Machine-learning estimates, not calculations

Crystal & System & Theory & Remark & Result \\
\hline
β-Ga2O3 & Li_Ga-Se_O complex & surrogate HSE06 & shallow levels aren't counted & ε(+4/+2) − E_V 1.52 eV \\
Hf0.5Zr0.5O2 in hafnia's polar orthorhombic form, with Hf and Zr in alternate (001) planes & Ag on Hf's site next to Al on Hf's site & surrogate HSE06 & shallow levels aren't counted & thermodynamic -1/-2 level above the valence band 1.37 eV \\